H18C9BrN9 [No. 2] by ML-r²SCAN (remark: without LO-TO splitting) => highest zone-center phonon 3608 cm-1
La4ScInMo2O12 [No. 2] by ML-r2SCAN+U (remark: without LO-TO splitting) => highest zone-center phonon 665 cm-1
Mn5GaS8 [No. 216] by ML-r²SCAN (remark: without LO-TO splitting) => highest zone-center phonon 347 cm-1
AsMn2ScO6 [No. 146] by ML-r2SCAN+U (remark: without LO-TO splitting) => highest zone-center phonon 691 cm-1
Hg2RhLa3S8 [No. 82] by ML-r²SCAN (remark: without LO-TO splitting) => highest zone-center phonon 338 cm-1
Ce2BaS4 [No. 122] by ML-r²SCAN (remark: without LO-TO splitting) => highest zone-center phonon 269 cm-1
LiBa4Pu3O12 [No. 12] by ML-r2SCAN+U (remark: without LO-TO splitting) => highest zone-center phonon 711 cm-1
RhCu6 [No. 166] by ML-r²SCAN (remark: without LO-TO splitting) => highest zone-center phonon 272 cm-1
CaLaAgS3 [No. 63] by ML-HSE06 (remark: without LO-TO splitting) => highest zone-center phonon 281 cm-1
Hf3MoPtO9 [No. 65] by ML-PBEsol+U (remark: without LO-TO splitting) => highest zone-center phonon 783 cm-1
Fe2SrAlO6 [No. 14] by ML-r²SCAN (remark: without LO-TO splitting) => highest zone-center phonon 730 cm-1
LiH2As3O9 [No. 14] by ML-r²SCAN (remark: without LO-TO splitting) => highest zone-center phonon 3126 cm-1
LaAl3C3 [No. 194] by ML-r²SCAN (remark: without LO-TO splitting) => highest zone-center phonon 793 cm-1
Ag2Si2O5 [P-43n] by ML-r2SCANh (remark: without LO-TO splitting) => highest zone-center phonon 1126 cm-1
Ca2Bi2O7 [No. 1] by ML-r²SCAN (remark: without LO-TO splitting) => highest zone-center phonon 664 cm-1
Na2CaP4O12 [P4/nbm] by ML-r²SCAN (remark: without LO-TO splitting) => highest zone-center phonon 1279 cm-1
LiLa5W2O20 [No. 137] by ML-r²SCAN (remark: without LO-TO splitting) => highest zone-center phonon 1100 cm-1
CaZn2P2 [P-3m1] by ML-r2SCAN+rVV10 (remark: without LO-TO splitting) => highest zone-center phonon 303 cm-1
K3Cu3Th2S7 [Cmcm] by ML-r²SCAN (remark: without LO-TO splitting) => highest zone-center phonon 337 cm-1
TiPoO3 [No. 60] by ML-r2SCAN+U (remark: without LO-TO splitting) => highest zone-center phonon 726 cm-1
NaScO2 [No. 166] by ML-r²SCAN (remark: without LO-TO splitting) => highest zone-center phonon 562 cm-1
SeP2O8 [No. 15] by ML-r2SCAN+U (remark: without LO-TO splitting) => highest zone-center phonon 1292 cm-1
LiNpCl5 [No. 15] by ML-r2SCAN+rVV10 (remark: without LO-TO splitting) => highest zone-center phonon 364 cm-1
BeZn2 [P-3m1] by ML-r2SCAN+rVV10 (remark: without LO-TO splitting) => highest zone-center phonon 483 cm-1